Estimated by a model fitted to DFT

surrogate r2SCAN+rVV10 run on cubic ZnSe2 (110)/tetragonal MgF2 (100) junction finished: work of separation (WoS) = 0.28 J/m²
surrogate r2SCAN+rVV10 run on Fm-3m PbSe(100) on P4/mbm KAlF4(001) finished: work of separation (WoS) = 0.17 J/m²
surrogate r2SCAN+rVV10 run on β-TeO3 (0001)/orthorhombic BaBr2 (001) junction finished: work of separation (WoS) = 1.18 J/m²
surrogate r2SCAN+rVV10 run on P63/mmc Mo2GaC(0001) on P-3m1 CaZn2As2(10-11) (remark: this method failed a lab check: work of separation) finished: work of separation (WoS) = 2.39 J/m²
surrogate r2SCAN+rVV10 run on Im-3m Mo(100) on P-3m1 BaMg2P2(10-11) (remark: this method failed a lab check: work of separation) finished: work of separation (WoS) = 1.65 J/m²
surrogate r2SCAN+rVV10 run on Sr (001) bonded to Ti-ended CaTiO3 (010) (remark: this method failed a lab check: a work of adhesion's change between two substrates) finished: interfacial cleavage energy = 1.73 J/m²
surrogate r2SCAN+rVV10 run on cubic PtAl (111)/hexagonal Ru (0001) junction finished: work of separation (WoS) = 3.89 J/m²
surrogate r2SCAN+rVV10 run on orthorhombic AgCu2PS4 (010)/trigonal SnS2 (0001) junction finished: work of separation (WoS) = 0.29 J/m²
surrogate r2SCAN+rVV10 run on cubic ZnSe (100)/half-Heusler NbFeSb (100) junction finished: work of separation (WoS) = 1.75 J/m²
surrogate r2SCAN+rVV10 run on hexagonal PtSn (10-10)/orthorhombic LaScO3 (100) junction (remark: this method failed a lab check: work of separation) finished: work of separation (WoS) = 1.1 J/m²
surrogate r2SCAN+rVV10 run on orthorhombic Fe3Al2Si4 (021)/rhombohedral MoB2 (10-11) junction finished: work of separation (WoS) = 4.4 J/m²
surrogate r2SCAN+rVV10 run on L10 NbIr (101)/orthorhombic PdGe (011) junction finished: work of separation (WoS) = 2.9 J/m²